These calculated values have been blurred a little, so none is exact

When vanadium migration by the interstitial mechanism in Si3N4 [P63/m] (β-phase, charge +2, unpaired electrons: 3) is calculated with approximate DFT-r2SCAN, the migration barrier (along [0 0 1]) is 0.94 eV.